A fitted model's guesses for materials that may not exist (not simulated directly).

orthorhombic Ni5AuAl6 (Cmmm) by ML-r²SCAN → cohesive energy 4.61 eV/atom
monoclinic CsKNa2I4 (P2/m) by ML-r²SCAN+rVV10 → cohesive energy 2.79 eV/atom
tetragonal CaV3Pt4 (I-4m2) by ML-r²SCAN → cohesive energy 5.54 eV/atom
monoclinic SrAl2O4 (strontium aluminate) (C2) by ML-r²SCAN+rVV10 → cohesive energy 6.34 eV/atom